| Compound | Space group | Theory | Result |
|---|---|---|---|
| H-terminated diamond (100) with a ScAs overlayer | - | ML-DFT (r2SCAN) | specific interface energy γi 1.66 J/m² |
| TaAgRh2 | P4/mmm | ML-DFT (r2SCAN) | heat of formation -0.38 eV/atom |
| Hf2Ta3Ti2N10 | C2/m | ML-revTPSS | estimated band gap 0.00 eV |
| S3Mo(PTe4)6 | P1 | ML-r²SCAN+U | CBM effective mass 1.47 mₑ |